Estimates for ideal, clean interfaces

cubic SrTl(110) on tetragonal AgGaSe$_{2}$(110) was studied in ML-r2SCAN+rVV10 (remark: this method failed a lab check: work of separation), where its work of separation per unit area equals 1.25 J/m2. Within ML-r2SCAN+rVV10, P-62m Pd2Si(10-10) on I4/mmm Bi2O2Se(112) (remark: this method failed a lab check: work of separation) is found to have a work of separation per unit area of 1.32 J/m2. Within ML-r2SCAN+rVV10, hexagonal YCu$_{5}$(10$\bar{1}$0) on cubic HfRu(100) is found to have a work of separation per unit area of 4.2 J/m2. hexagonal Ti(10$\bar{1}$1) on hexagonal CdSe(10$\bar{1}$0) was studied in ML-r2SCAN+rVV10 (remark: this method failed a lab check: work of separation), where its work of separation per unit area equals 2.13 J/m2. hexagonal Be(10$\bar{1}$1) on monoclinic Ga$_{2}$O$_{3}$(100) was studied in ML-r2SCAN+rVV10 (remark: this method failed a lab check: work of separation), where its work of separation per unit area equals 0.95 J/m2. Within ML-r2SCAN+rVV10, orthorhombic Ca$_{2}$Si(001) on hexagonal CuI(11$\bar{2}$0) is found to have a work of separation per unit area of 1.12 J/m2. Within ML-r2SCAN+rVV10, orthorhombic TaB(010) on tetragonal CaWO$_{4}$(001) (remark: this method failed a lab check: work of separation) is found to have a work of separation per unit area of 2.11 J/m2. orthorhombic FeP$_{2}$(101) on cubic Ge(100) was studied in ML-r2SCAN+rVV10, where its work of separation per unit area equals 2.1 J/m2. hexagonal Re(0001) on cubic Nb$_{3}$Ge(110) was studied in ML-r2SCAN+rVV10, where its work of separation per unit area equals 4.78 J/m2. Within ML-r2SCAN+rVV10, orthorhombic ZnSb(100) on orthorhombic Sn$_{2}$S$_{3}$(101) is found to have a work of separation per unit area of 0.21 J/m2. Within ML-r2SCAN+rVV10, P4/nmm NdOCl(001) on Fm-3m HgF2(110) is found to have a work of separation per unit area of 1.04 J/m2. monoclinic Gd$_{3}$BiO$_{3}$(100) on cubic BaSnO$_{3}$(100) was studied in ML-r2SCAN+rVV10, where its work of separation per unit area equals 2.03 J/m2. hexagonal HfB$_{2}$(0001) on hexagonal ZnO(10$\bar{1}$0) was studied in ML-r2SCAN+rVV10 (remark: this method failed a lab check: work of separation), where its work of separation per unit area equals 3.5 J/m2. hexagonal Zr(10$\bar{1}$1) on hexagonal NiSb(0001) was studied in ML-r2SCAN+rVV10, where its work of separation per unit area equals 3.97 J/m2. P4/mmm TiAlN2(110) [rock salt (100)] on R-3m PdCoO2(0001) was studied in ML-r2SCAN+rVV10, where its work of separation per unit area equals 4.16 J/m2. Pmn21 WTe2(001) on P63/mmc Ru(0001) was studied in ML-r2SCAN+rVV10, where its work of separation per unit area equals 1.74 J/m2. Within ML-r2SCAN+rVV10, cubic V(110) on trigonal Li$_{2}$CeP$_{2}$(0001) (remark: this method failed a lab check: work of separation) is found to have a work of separation per unit area of 2.25 J/m2. Within ML-r2SCAN+rVV10, cubic VN(100) on tetragonal AgIn$_{5}$Se$_{8}$(001) (remark: this method failed a lab check: work of separation) is found to have a work of separation per unit area of 0.7 J/m2. trigonal ZrTe$_{2}$(0001) on tetragonal PtS(100) was studied in ML-r2SCAN+rVV10 (remark: this method failed a lab check: work of separation), where its work of separation per unit area equals 0.92 J/m2. P63/mmc Tl(0001) on P63mc PbI2(0001) was studied in ML-r2SCAN+rVV10 (remark: this method failed a lab check: work of separation), where its work of separation per unit area equals 0.29 J/m2. hexagonal Ti$_{2}$AlN(0001) on hexagonal VB$_{2}$(10$\bar{1}$1) was studied in ML-r2SCAN+rVV10, where its work of separation per unit area equals 4.9 J/m2. cubic Mo$_{3}$Si(110) on cubic LiTl(110) was studied in ML-r2SCAN+rVV10, where its work of separation per unit area equals 2.5 J/m2. Within ML-r2SCAN+rVV10, C2/c Cu6Sn5(100) on F-43m ZnSe(110) (remark: this method failed a lab check: work of separation) is found to have a work of separation per unit area of 0.67 J/m2. hexagonal NiAs(10$\bar{1}$0) on cubic NiAl(110) was studied in ML-r2SCAN+rVV10, where its work of separation per unit area equals 1.84 J/m2. Within ML-r2SCAN+rVV10, cubic GaSb(111)B on hexagonal CdSe(0001)A is found to have a work of separation per unit area of 1.39 J/m2. Within ML-r2SCAN+rVV10, cubic Ag(100) on orthorhombic BaPd(111) is found to have a work of separation per unit area of 1.5 J/m2. Within ML-r2SCAN+rVV10, the Sr-terminated SrVO$_{3}$(001)/Au(001) interface (remark: this method has passed no lab check, and failed one on pairs that react) is found to have an interface separation energy of 1.26 J/m2. Within ML-r2SCAN+rVV10, cubic TiW(111) [bcc (111)] on rhombohedral InGaZnO$_{4}$(11$\bar{2}$0) (remark: this method failed a lab check: work of separation) is found to have a work of separation per unit area of 3.84 J/m2. P4mm BaTiO3(100) on P63mc PbI2(0001) was studied in ML-r2SCAN+rVV10, where its work of separation per unit area equals 0.37 J/m2. Within ML-r2SCAN+rVV10, Pm-3m ZrIr3(111) on F-43m CdTe(111)A (remark: this method failed a lab check: work of separation) is found to have a work of separation per unit area of 1.66 J/m2. Within ML-r2SCAN+rVV10, F-43m ZnTe(111)A on R-3m Cs2O(0001) is found to have a work of separation per unit area of 0.29 J/m2. Pnnm CuSe2(101) on Fm-3m Ag(100) was studied in ML-r2SCAN+rVV10, where its work of separation per unit area equals 1.31 J/m2.